Estimates for ideal, clean interfaces

{"formula": "Nb(110) with a Nb3Si2(100) overlayer", "xc": "estimated r2SCAN+rVV10", "work of separation [J m-2]": 4.09}
{"formula": "I4/mmm Sr2ZnN2(001) on Pnma CuSbS2(001)", "xc": "estimated r2SCAN+rVV10", "work of separation [J m-2]": 0.99}
{"formula": "InP(111)A with a Co2Si(101) overlayer", "xc": "estimated r2SCAN+rVV10", "remark": "this method failed a lab check: work of separation", "work of separation [J m-2]": 2.63}
{"formula": "Zr5Si3(10-10) with a NiB(110) overlayer", "xc": "estimated r2SCAN+rVV10", "work of separation [J m-2]": 3.97}
{"formula": "R-3m Ti5Al2C3(0001) on R-3c FeBO3(0001)", "xc": "estimated r2SCAN+rVV10", "remark": "this method failed a lab check: work of separation", "work of separation [J m-2]": 3.52}
{"formula": "MoC(10-10) with a CoAl(110) overlayer", "xc": "estimated r2SCAN+rVV10", "work of separation [J m-2]": 4.61}
{"formula": "YZn(100) with a Cu3Al(100) overlayer", "xc": "estimated r2SCAN+rVV10", "work of separation [J m-2]": 2.75}
{"formula": "MgSe(100) with an Al(111) overlayer", "xc": "estimated r2SCAN+rVV10", "remark": "this method failed a lab check: work of separation", "work of separation [J m-2]": 0.42}
{"formula": "PtCoO2(01-12) with a Co2AlSi2(0001) overlayer", "xc": "estimated r2SCAN+rVV10", "work of separation [J m-2]": 2.34}
{"formula": "TiGa3(001) with a Ta2Se(001) overlayer", "xc": "estimated r2SCAN+rVV10", "work of separation [J m-2]": 1.13}
{"formula": "SiO2(101) [I-42d] with a ScAlO3(110) overlayer", "xc": "estimated r2SCAN+rVV10", "work of separation [J m-2]": 3.44}
{"formula": "SnO(001) with an Ir3Si(001) overlayer", "xc": "estimated r2SCAN+rVV10", "remark": "this method failed a lab check: work of separation", "work of separation [J m-2]": 2.47}
{"formula": "Ti6O(0001) with a TiAl(101) overlayer", "xc": "estimated r2SCAN+rVV10", "work of separation [J m-2]": 4.43}
{"formula": "ZnGa2O4(111) with a LaB6(111) overlayer", "xc": "estimated r2SCAN+rVV10", "remark": "this method failed a lab check: work of separation", "work of separation [J m-2]": 1.91}
{"formula": "orthorhombic CaSnO3(001) with a RuSb2(110) overlayer", "xc": "estimated r2SCAN+rVV10", "work of separation [J m-2]": 0.84}
{"formula": "Ta3N5(011) (pseudobrookite structure) covered by Cr(110)", "xc": "estimated r2SCAN+rVV10", "remark": "this method failed its lab check", "work of separation [J m-2]": 2.5}
{"formula": "WS2(0001) with a TiSb2(112) overlayer", "xc": "estimated r2SCAN+rVV10", "remark": "this method failed a lab check: work of separation", "work of separation [J m-2]": 0.39}
{"formula": "Sr3Sn2O7(100) with a LuPd(110) overlayer", "xc": "estimated r2SCAN+rVV10", "remark": "this method failed a lab check: work of separation", "work of separation [J m-2]": 1.59}
{"formula": "Ag5SbS4(110) with a hexagonal BN(0001) overlayer", "xc": "estimated r2SCAN+rVV10", "work of separation [J m-2]": 0.27}
{"formula": "Sc5Ge3(10-10) with a V3B2(110) overlayer", "xc": "estimated r2SCAN+rVV10", "work of separation [J m-2]": 4.42}
{"formula": "R3m MoS2(0001) on I4/mmm La2O2Te(103)", "xc": "estimated r2SCAN+rVV10", "work of separation [J m-2]": 0.44}
{"formula": "Ba2MgWO6(110) with a Ti3AlN(110) overlayer", "xc": "estimated r2SCAN+rVV10", "remark": "this method failed a lab check: work of separation", "work of separation [J m-2]": 2.62}
{"formula": "Hf2Si(101) with a LuIr2(100) overlayer", "xc": "estimated r2SCAN+rVV10", "work of separation [J m-2]": 4.4}
{"formula": "I4/mmm HfH2(101) on Fm-3m Cu(100)", "xc": "estimated r2SCAN+rVV10", "work of separation [J m-2]": 2.55}
{"formula": "ZrC(110) (rock salt structure) covered by Ir(001)", "xc": "estimated r2SCAN+rVV10", "remark": "this method has passed no lab check, and failed one on pairs that react", "work of separation [J m-2]": 5.42}
{"formula": "LuNbO4(010) with a BaPd(010) overlayer", "xc": "estimated r2SCAN+rVV10", "remark": "this method failed a lab check: work of separation", "work of separation [J m-2]": 0.66}
{"formula": "CaTi2O4(001) with a Ru7B3(10-10) overlayer", "xc": "estimated r2SCAN+rVV10", "work of separation [J m-2]": 2.75}
{"formula": "SrF2(110) with a Bi2In4S9(001) overlayer", "xc": "estimated r2SCAN+rVV10", "work of separation [J m-2]": 0.75}
{"formula": "AuSn(10-11) with a Sr2Nb5O9(001) overlayer", "xc": "estimated r2SCAN+rVV10", "work of separation [J m-2]": 1.22}
{"formula": "P-31m Ta2N(0001) on Cmcm CaAg(010)", "xc": "estimated r2SCAN+rVV10", "work of separation [J m-2]": 2.23}
{"formula": "ZnF2(110) with a CdTe(100) overlayer", "xc": "estimated r2SCAN+rVV10", "work of separation [J m-2]": 0.42}
{"formula": "TmAu(110) with an Al(100) overlayer", "xc": "estimated r2SCAN+rVV10", "work of separation [J m-2]": 2.25}